Calculated results with some random noise added

GaP in F-43m, Br_int in charge state +1, zinc-blende / approximate HSE06 / migration barrier (in all three dimensions) 0.9 eV
alpha-Al2O3 in R-3c, substitutional F on the O sublattice next to Ti on the Al site / approximate HSE06 / E_B (neutral) 2.5 eV
SiC in P63mc, +3 state of interstitial Al atoms, 4H / approximate r2SCAN / long-range migration barrier (within the (0 0 1) plane) 2.28 eV
monoclinic HfO2, In replacing a Hf atom next to S on the O site / approximate HSE06 (remark: a level of In_Hf–S_O may be missing) / transition level below conduction band (+1/-1) 4.11 eV
diamond cubic Si in Fd-3m, As-on-Si substitution next to the N_i defect / approximate HSE06 / binding energy of the complex formed via As_Si(+1) + N_i(+1) → As_Si–N_i(+2) -0.04 eV
InGaZnO4 in P2/m, interstitial Ag diffusion, ordered crystalline, charge +2, unpaired electrons: 1 / approximate HSE06 (remark: In r2SCAN a form with the displaced host atom further from the guest, or the host further rearranged, lies up to 0.2 eV below the lowest compact form) / energy barrier for diffusion (excluding formation) (along [0 1 0]) 0.8 eV
β-Ga2O3, C at an O site paired with Zn replacing a Ga atom / approximate HSE06 / binding energy (positive if they attract) (C_O(+4) + Zn_Ga(-1) → C_O–Zn_Ga(+3)) 1.76 eV
beta-Si3N4, Al_Si substitutional defect paired with Hf occupying one Si site at nearest-neighbour distance / approximate HSE06 (remark: some electrons of Al_Si–Hf_Si(-2) may be the host's own; some electrons of Al_Si–Hf_Si(-3) may be the host's own) / position of the -2/-3 level above the VBM 5.92 eV
SiO2, diffusing S interstitials carrying total charge 0, α-quartz / approximate r2SCAN / migration energy (along [0 0 1]) 0.97 eV
wurtzite GaN, Li_Ga-S_N pair / approximate HSE06 / binding energy (positive if they attract) (Fermi level at the valence band's top) 1.34 eV
monoclinic ZrO2 in P21/c, V_Zr vacancy next to a H_i interstitial / approximate HSE06 (remark: the host may rearrange around v_Zr–H_i(+1); the host may rearrange around v_Zr(0); v_Zr can rearrange into a lower defect) / binding energy (positive if they attract) (Fermi level at the host's own trapped hole's level) 0.98 eV
wurtzite BeO, B on Be's site next to a vacancy of Be / approximate HSE06 (remark: some electrons of B_Be–v_Be(-5) may be the host's own; B_Be–v_Be(-5) may not be converged) / energy lowering upon pairing, B_Be(-3) + v_Be(-2) → B_Be–v_Be(-5) -1.88 eV
wurtzite AlN in P63mc, S in place of one N atom next to a vacant N site / approximate HSE06 / binding energy of the complex formed via S_N(+1) + v_N(+2) → S_N–v_N(+3) -0.56 eV
cubic In2O3, tin atom occupying an indium site paired with zirconium replacing an indium atom / approximate HSE06 / neutral binding energy -1.06 eV
zinc-blende SiGe in F-43m, 1NN complex of P at a site normally held by Si with a single B atom replacing Si, an ordered alloy / approximate HSE06 (remark: B_Si–P_Si(0) can rearrange into a lower defect; B_Si(-1) can rearrange into a lower defect; P_Si(+1) can rearrange into a lower defect) / binding energy (positive if they attract) (Fermi level at mid-gap) -0.02 eV
quartz-type GeO2, Al_int in charge state +1 / approximate r2SCAN / migration barrier (in all three dimensions) 2.83 eV
rutile SnO2, Ga occupying one Sn site and Nb on the Sn sublattice on neighbouring sites / approximate HSE06 / binding energy of the complex formed via Ga_Sn(0) + Nb_Sn(+1) → Ga_Sn–Nb_Sn(+1) 0.26 eV
BN in F-43m, substitutional C on the N site and a vacant B site side by side / approximate HSE06 (remark: C_N–v_B(-3) may not be converged; C_N–v_B can rearrange into a lower defect) / -2/-3 charge-state transition energy above the VBM 4.92 eV
bixbyite Sc2O3, N on O's site next to Si on Sc's site / approximate HSE06 / binding energy of the pair in charge state +3 0.54 eV
WSe2 in P63/mmc, interstitial Ge atoms, q = 0, bulk 2H, unpaired electrons: 2 / approximate r2SCAN (remark: r2SCAN's barrier changed by -0.14 eV from the smaller supercell to the larger, so it may not be converged in the cell's size; If the spin changes on the way, to 0 unpaired electrons, the barrier in r2SCAN could be as low as 0.63 eV; If the spin changes on the way, to 0 unpaired electrons, the barrier in HSE06 could be as low as 0.56 eV) / diffusion barrier (within the (0 0 1) plane) 0.73 eV